# Surrogate-model predictions

## amorphous La38Al39Si23 oxide
ML-r2SCAN with HSE06's shift results
remark: a learned potential made the glass; this method failed a lab check
estimated optical band gap E$_g$ from the Tauc plot: 6.14 eV

## amorphous Hf79Ti9Sr6Al6 oxide
ML-r2SCAN with HSE06's shift results
remark: a learned potential made the glass; this method failed a lab check
estimated optical band gap E$_g$ from the Tauc plot: 4.47 eV

## Y$_{0.76}$B$_{0.14}$Si$_{0.1}$O$_{1.55}$ glass
ML-r2SCAN with HSE06's shift results
remark: a learned potential made the glass; this method failed a lab check
estimated optical band gap E$_g$ from the Tauc plot: 5.65 eV

## Si$_{0.57}$Mg$_{0.26}$P$_{0.17}$O$_{1.825}$ glass
ML-r2SCAN with HSE06's shift results
remark: a learned potential made the glass; this method failed a lab check
estimated optical band gap E$_g$ from the Tauc plot: 6.79 eV

## amorphous Ti62Ge20Si18 oxide
ML-r2SCAN with HSE06's shift results
remark: a learned potential made the glass; this method failed a lab check
estimated optical band gap E$_g$ from the Tauc plot: 4.31 eV

## glassy Sn$_{0.71}$Ge$_{0.08}$As$_{0.07}$Sb$_{0.14}$
ML-r2SCAN with HSE06's shift results
remark: a learned potential made the glass; this method failed a lab check
estimated optical band gap E$_g$ from the Tauc plot: 0.27 eV

## Ge$_{0.67}$W$_{0.33}$O$_{2.33}$ glass
ML-r2SCAN with HSE06's shift results
remark: a learned potential made the glass; this method failed a lab check
estimated optical band gap E$_g$ from the Tauc plot: 4.43 eV

## Te$_{0.4}$Ta$_{0.3}$Mg$_{0.3}$O$_{1.85}$ glass
ML-r2SCAN with HSE06's shift results
remark: a learned potential made the glass; this method failed a lab check
estimated optical band gap E$_g$ from the Tauc plot: 4.11 eV

## Ge$_{0.41}$Te$_{0.18}$S$_{0.41}$ glass
ML-r2SCAN with HSE06's shift results
remark: a learned potential made the glass; this method failed a lab check
estimated optical band gap E$_g$ from the Tauc plot: 0.98 eV

## amorphous Ge27Zn3Se70
ML-r2SCAN with HSE06's shift results
remark: a learned potential made the glass; this method failed a lab check
estimated optical band gap E$_g$ from the Tauc plot: 1.68 eV

## Sn$_{0.79}$Nb$_{0.21}$O$_{2.105}$ glass
ML-r2SCAN with HSE06's shift results
remark: a learned potential made the glass; this method failed a lab check
estimated optical band gap E$_g$ from the Tauc plot: 3.13 eV

## AlSiZrO$_x$N$_y$ glass (Al:Si:Zr = 48:30:22, O:N = 58:42)
ML-r2SCAN with HSE06's shift results
remark: a learned potential made the glass; this method failed a lab check
estimated optical band gap E$_g$ from the Tauc plot: 3.90 eV

## amorphous Si71Fe24B5 oxynitride with 63% N
ML-r2SCAN with HSE06's shift results
remark: a learned potential made the glass; this method failed a lab check
estimated optical band gap E$_g$ from the Tauc plot: 3.84 eV

## HfYO$_x$N$_y$ glass (Hf:Y = 96:4, O:N = 50:50)
ML-r2SCAN with HSE06's shift results
remark: a learned potential made the glass; this method failed a lab check
estimated optical band gap E$_g$ from the Tauc plot: 3.20 eV

## Zn$_{0.03}$Te$_{0.37}$Se$_{0.6}$ glass
ML-r2SCAN with HSE06's shift results
remark: a learned potential made the glass; this method failed a lab check
estimated optical band gap E$_g$ from the Tauc plot: 0.80 eV

## amorphous In66Sn25W9 oxide
ML-r2SCAN with HSE06's shift results
remark: a learned potential made the glass; this method failed a lab check
estimated optical band gap E$_g$ from the Tauc plot: 2.71 eV

## amorphous Si40Al33Ge27 oxynitride with 44% N
ML-r2SCAN with HSE06's shift results
remark: a learned potential made the glass; this method failed a lab check
estimated optical band gap E$_g$ from the Tauc plot: 4.34 eV

## amorphous Pt65Ge19Al16 oxide
ML-r2SCAN with HSE06's shift results
remark: a learned potential made the glass; this method failed a lab check
estimated optical band gap E$_g$ from the Tauc plot: 3.80 eV

## amorphous Al58Zr22La20 oxide
ML-r2SCAN with HSE06's shift results
remark: a learned potential made the glass; this method failed a lab check
estimated optical band gap E$_g$ from the Tauc plot: 5.65 eV

## La$_{0.56}$Si$_{0.34}$Zr$_{0.1}$O$_{1.72}$ glass
ML-r2SCAN with HSE06's shift results
remark: a learned potential made the glass; this method failed a lab check
estimated optical band gap E$_g$ from the Tauc plot: 5.71 eV

## Mg$_{0.34}$Sn$_{0.28}$In$_{0.25}$W$_{0.13}$O$_{1.665}$ glass
ML-r2SCAN with HSE06's shift results
remark: a learned potential made the glass; this method failed a lab check
estimated optical band gap E$_g$ from the Tauc plot: 3.52 eV

## SiTiCaBO$_x$N$_y$ glass (Si:Ti:Ca:B = 60:19:11:10, O:N = 53:47)
ML-r2SCAN with HSE06's shift results
remark: a learned potential made the glass; this method failed a lab check
estimated optical band gap E$_g$ from the Tauc plot: 3.55 eV

## amorphous Ti56Si44 oxynitride with 44% N
ML-r2SCAN with HSE06's shift results
remark: a learned potential made the glass; this method failed a lab check
estimated optical band gap E$_g$ from the Tauc plot: 3.27 eV

## ZrSiO$_x$N$_y$ glass (Zr:Si = 75:25, O:N = 56:44)
ML-r2SCAN with HSE06's shift results
remark: a learned potential made the glass; this method failed a lab check
estimated optical band gap E$_g$ from the Tauc plot: 3.36 eV